Compound	Method	Remark	Schottky barrier height for electrons [eV]
cubic YP(100)/monoclinic Cu$_{2}$GeS$_{3}$(010)	ML-r2SCAN+rVV10 with HSE06 band edges	this method failed a lab check	0.55
orthorhombic Co$_{2}$Si(101)/cubic LaAlO$_{3}$(110)	ML-r2SCAN+rVV10 with HSE06 band edges	this method failed a lab check	1.13
Fm-3m ZrN(100) on I4/mcm KN3(112)	ML-r2SCAN+rVV10 with HSE06 band edges	this method failed a lab check	0.84
orthorhombic Cr$_{3}$C$_{2}$(001)/hexagonal CaAgAs(10$\bar{1}$0), coincidence cell 2	ML-r2SCAN+rVV10 with HSE06 band edges	this method failed a lab check	-0.07